Estimates, from a fitted model

For each compound: ML-estimated band gap [electron volts]; ML-estimated melting point [K]; ML-estimated Debye characteristic temperature [K]
CaAl$_2$O$_{0.02}$S$_{3.98}$ = 4.7 1500 370
tetragonal Ag$_3$GaAl$_2$Se$_6$ (No. 82) = 2.3 1200 210
Rb$_3$Sb$_{1.05}$Bi$_{0.95}$Cl$_9$ = 2.7 810 160
Sb$_6$Br$_7$ = 1.3 510 140
Al$_7$Bi$_3$Sb$_3$As = 0.8 1000 250
GaSe$_{0.3}$Te$_{0.7}$ = 1.6 1100 190
Zr$_{0.85}$Sn$_{0.15}$S$_2$ = 1.6 1500 270
CuFe$_{0.96}$Mn$_{0.04}$O$_2$ = 1.3 1500 420
BaGe2Sb2 = 0.47 1100 230
In$_{0.95}$Ga$_{0.05}$Ag$_{1.75}$Sb$_{5.75}$Se$_{11}$ = 1.0 820 170
orthorhombic Sr$_3$Y$_2$(PS$_4$)$_4$ (No. 60) = 3.2 1200 270
Rb$_8$TiAs$_4$ = 0.75 950 140
RbBiP$_2$S$_6$ = 2.3 890 200
Sn$_{0.06}$Ca$_{0.94}$Se = 3.5 2100 310
KRhO2 = 1.8 1600 440
MnSiN$_{1.85}$Bi$_{0.15}$ = 2.9 1800 570